ML-HSE06 predicts that the (3 1 1) face of cubic Ba2ZrPoO6 [No. 225] (from the bulk band edges) has a valence band maximum below the vacuum level of 4.57 eV.
ML-HSE06 gives the (001) surface of PdSiSeS2 [C2/m] (from the bulk band edges) a valence band maximum below the vacuum level of 6.48 eV.
ML-HSE06 predicts that the (1 0 0) face of monoclinic Ba4La2AlZn2As3C3 [No. 11] (from the bulk band edges) has a valence band maximum below the vacuum level of 2.84 eV.
ML-r²SCAN+rVV10 predicts that the (102) surface of Al4SiSb2Te [I-42m] (from the bulk band edges) has a valence band maximum below the vacuum level of 5.14 eV.
ML-r²SCAN+rVV10 predicts that the (1 0 -1) face of monoclinic Ag3BP2 [No. 15] (from the bulk band edges) has a valence band maximum below the vacuum level of 4.89 eV.
ML-r²SCAN predicts that the (1 0 -1) face of monoclinic GeF2 [No. 15] (from the bulk band edges) has a valence band maximum below the vacuum level of 6.54 eV.
ML-r²SCAN+rVV10 predicts that the (0001) face of trigonal strontium magnesium beryllium antimonide (Sr3Mg2Be2Sb4) [No. 164] (from the bulk band edges) has a valence band maximum below the vacuum level of 3.09 eV.
ML-r²SCAN predicts that the (1 0 1) face of monoclinic LaAsO3 [No. 11] (from the bulk band edges) has a valence band maximum below the vacuum level of 5.59 eV.